{"formula": "amorphous P72Nb14S14 oxide", "xc": "ML-r²SCAN+rVV10", "remark": "a learned potential made the glass", "density [g/cm³]": 3.00}
{"formula": "cobalt-niobium-zirconium glass (59 at.% Co, 27 at.% Nb and 14 at.% Zr)", "xc": "ML-DFT-r2SCAN", "remark": "a learned potential made the glass", "density [g/cm³]": 8.47}
{"formula": "amorphous Hf67Si17Sr16 oxide", "xc": "ML-r²SCAN+rVV10", "remark": "a learned potential made the glass", "density [g/cm³]": 7.38}
{"formula": "Al-Ta-O glass (cation ratio Al:Ta = 61:39)", "xc": "ML-r²SCAN+rVV10", "remark": "a learned potential made the glass", "density [g/cm³]": 5.55}
{"formula": "Si34.5Y3.4O37.9N24.2 glass", "xc": "ML-r²SCAN+rVV10", "remark": "a learned potential made the glass", "density [g/cm³]": 2.90}
{"formula": "Sr-Si-B-O glass (cation ratio Sr:Si:B = 44:37:19)", "xc": "ML-r²SCAN+rVV10", "remark": "a learned potential made the glass", "density [g/cm³]": 3.46}
{"formula": "Mg-Sn-Al-O glass (cation ratio Mg:Sn:Al = 63:22:15)", "xc": "ML-r²SCAN+rVV10", "remark": "a learned potential made the glass", "density [g/cm³]": 4.15}
{"formula": "Ga-Sn-O glass (cation ratio Ga:Sn = 56:44)", "xc": "ML-r²SCAN+rVV10", "remark": "a learned potential made the glass", "density [g/cm³]": 5.99}
{"formula": "W4Ge glass", "xc": "ML-DFT-r2SCAN", "remark": "a learned potential made the glass", "density [g/cm³]": 16.35}
{"formula": "amorphous Sb37Ge44S19", "xc": "ML-r²SCAN+rVV10", "remark": "a learned potential made the glass", "density [g/cm³]": 5.17}
{"formula": "amorphous Ca57Nb31Si12", "xc": "ML-DFT-r2SCAN", "remark": "a learned potential made the glass", "density [g/cm³]": 2.84}
{"formula": "Al-Zr-In-O glass (cation ratio Al:Zr:In = 40:36:24)", "xc": "ML-r²SCAN+rVV10", "remark": "a learned potential made the glass", "density [g/cm³]": 4.99}
{"formula": "Sn-Ga-Zn-O glass (cation ratio Sn:Ga:Zn = 49:30:21)", "xc": "ML-r²SCAN+rVV10", "remark": "a learned potential made the glass", "density [g/cm³]": 6.12}
{"formula": "cobalt-iron-lead-germanium glass (45 at.% Co, 21 at.% Fe, 8 at.% Pb and 26 at.% Ge)", "xc": "ML-DFT-r2SCAN", "remark": "a learned potential made the glass", "density [g/cm³]": 8.73}
{"formula": "Ta-B-Y-Te-O glass (cation ratio Ta:B:Y:Te = 38:30:27:5)", "xc": "ML-r²SCAN+rVV10", "remark": "a learned potential made the glass", "density [g/cm³]": 5.83}
{"formula": "Ti-Hf-Y-O glass (cation ratio Ti:Hf:Y = 47:27:26)", "xc": "ML-r²SCAN+rVV10", "remark": "a learned potential made the glass", "density [g/cm³]": 5.90}
{"formula": "Si30.2Mg9O43.8N17 glass", "xc": "ML-r²SCAN+rVV10", "remark": "a learned potential made the glass", "density [g/cm³]": 2.70}
{"formula": "titanium-iron-boron glass (67 at.% Ti, 12 at.% Fe and 21 at.% B)", "xc": "ML-DFT-r2SCAN", "remark": "a learned potential made the glass", "density [g/cm³]": 4.90}
{"formula": "amorphous Cu49Mo23B20W8", "xc": "ML-DFT-r2SCAN", "remark": "a learned potential made the glass", "density [g/cm³]": 9.74}
{"formula": "amorphous Lu68B18Si14 oxynitride with 46% N", "xc": "ML-r²SCAN+rVV10", "remark": "a learned potential made the glass", "density [g/cm³]": 7.85}
{"formula": "Te-Ba-B-Na-O glass (cation ratio Te:Ba:B:Na = 44:29:23:4)", "xc": "ML-r²SCAN+rVV10", "remark": "a learned potential made the glass", "density [g/cm³]": 4.89}
{"formula": "amorphous Ni46P19B25Co10", "xc": "ML-DFT-r2SCAN", "remark": "a learned potential made the glass", "density [g/cm³]": 6.94}
{"formula": "Al23.4Zr11.7Ba5.2O52N7.8 glass", "xc": "ML-r²SCAN+rVV10", "remark": "a learned potential made the glass", "density [g/cm³]": 4.24}
{"formula": "amorphous Sn20Sb5Te75", "xc": "ML-r²SCAN+rVV10", "remark": "a learned potential made the glass", "density [g/cm³]": 5.97}
{"formula": "W-Ti-O glass (cation ratio W:Ti = 62:38)", "xc": "ML-r²SCAN+rVV10", "remark": "a learned potential made the glass", "density [g/cm³]": 5.03}
{"formula": "gallium-germanium-antimony-tellurium glass (3 at.% Ga, 13 at.% Ge, 7 at.% Sb and 77 at.% Te)", "xc": "ML-r²SCAN+rVV10", "remark": "a learned potential made the glass", "density [g/cm³]": 5.57}
{"formula": "amorphous Sb11Ge9S72Se8", "xc": "ML-r²SCAN+rVV10", "remark": "a learned potential made the glass", "density [g/cm³]": 2.95}
{"formula": "germanium-antimony-selenium glass (21 at.% Ge, 40 at.% Sb and 39 at.% Se)", "xc": "ML-r²SCAN+rVV10", "remark": "a learned potential made the glass", "density [g/cm³]": 5.33}
{"formula": "amorphous Zr84Ta16 oxide", "xc": "ML-r²SCAN+rVV10", "remark": "a learned potential made the glass", "density [g/cm³]": 6.02}
{"formula": "Sr-Nb-La-O glass (cation ratio Sr:Nb:La = 52:30:18)", "xc": "ML-r²SCAN+rVV10", "remark": "a learned potential made the glass", "density [g/cm³]": 4.88}
{"formula": "Hf-Zr-La-O glass (cation ratio Hf:Zr:La = 49:40:11)", "xc": "ML-r²SCAN+rVV10", "remark": "a learned potential made the glass", "density [g/cm³]": 7.50}
{"formula": "Sn20.6B17.5O50.7N11.1 glass", "xc": "ML-r²SCAN+rVV10", "remark": "a learned potential made the glass", "density [g/cm³]": 4.99}